Estimates for ideal, clean interfaces

formula  functional  remark  result
BaMoO<sub>3</sub>(111) (Pm-3m)/MnGa(001) (P4/mmm)  surrogate r²SCAN+rVV10  -  interface separation energy 2.5 J/m^2
platinum tetrafluoride (010) (Fdd2)/scandium phosphate (110) (I4<sub>1</sub>/amd)  surrogate r²SCAN+rVV10  -  interface separation energy 0.9 J/m^2
ZrNi<sub>3</sub>(0001) (P6<sub>3</sub>/mmc)/SrPd<sub>5</sub>(11-21) (P6/mmm)  surrogate r²SCAN+rVV10  -  interface separation energy 3.4 J/m^2
tungsten(110) (Im-3m)/Pt<sub>2</sub>Ge(11-21) (P-62m)  surrogate r²SCAN+rVV10  -  interface separation energy 4.4 J/m^2
V<sub>6</sub>C<sub>5</sub>(0001) (P3<sub>1</sub>12)/bismuth telluride (0001) (R-3m)  surrogate r²SCAN+rVV10  this method failed a lab check: work of separation  interface separation energy 1.1 J/m^2
palladium monogermanide (101) (Pnma)/ScAuSn(110) (F-43m)  surrogate r²SCAN+rVV10  this method failed a lab check: work of separation  interface separation energy 2.2 J/m^2
Pnnm OsAs2(010) on I4/mmm Tb2O2Te(102)  surrogate r²SCAN+rVV10  -  interface separation energy 0.7 J/m^2
Pm-3m TmTl(110) on P63mc GaN(10-10)  surrogate r²SCAN+rVV10  this method failed a lab check: work of separation  interface separation energy 2.5 J/m^2
silicon(100) (Fd-3m)/gadolinium niobate (010) (C2/c)  surrogate r²SCAN+rVV10  -  interface separation energy 1.1 J/m^2
Pm-3m PdCu3(100) on P21/c Pt5Se4(001)  surrogate r²SCAN+rVV10  -  interface separation energy 2 J/m^2
dizirconium silicide (211) (I4/mcm)/tungsten(110) (Pm-3n)  surrogate r²SCAN+rVV10  -  interface separation energy 4.3 J/m^2
iron palladium (101) (P4/mmm)/CaTi<sub>2</sub>O<sub>4</sub>(001) (Cmcm)  surrogate r²SCAN+rVV10  -  interface separation energy 1.8 J/m^2
zinc blende-structured boron nitride (110)–antimony(0001) interface  surrogate r²SCAN+rVV10  this method failed its lab check  work of interfacial separation per unit area 0.5 J/m^2
Pnnm Pd2B(010) on P63/m Si3N4(10-10)  surrogate r²SCAN+rVV10  this method failed a lab check: work of separation  interface separation energy 2.1 J/m^2
iron(110) (Im-3m)/SrAgP(10-12) (P6<sub>3</sub>/mmc)  surrogate r²SCAN+rVV10  this method failed a lab check: work of separation  interface separation energy 2.1 J/m^2
magnesium germanium arsenide (110) (I-42d)/magnesium silicon arsenide (110) (I-42d)  surrogate r²SCAN+rVV10  -  interface separation energy 1.5 J/m^2